Surrogate-model predictions for known or invented materials

| compound | symmetry | method | spin-orbit-corrected formation energy per atom [eV/atom] |
|---|---|---|---|
| NaLiMn2Se4O16 | C2/m | ML-DFT (r2SCAN) | -1.13 |